Approximate values from a learned model (not first-principles results):

Compound, Space group, Functional, Predicted band gap [eV]
monoclinic InAl2N3, #8, ML-G0W0 with spin-orbit coupling, 3.5
Ba14CaCu7Mo7PbO44, C2/m, ML-DFT-HSE06, 2.4